Estimates from a network trained on simulations for possibly hypothetical materials (not calculations).

With ML-r²SCAN+rVV10, we obtain for amorphous Ta$_{2}$O$_{5}$-SiO$_{2}$-Al$_{2}$O$_{3}$ (43.8 mol% SiO$_{2}$ and 7 mol% Al$_{2}$O$_{3}$, balance Ta$_{2}$O$_{5}$) (remark: a learned potential made the glass) a mass density of 5.7 g/cm^3.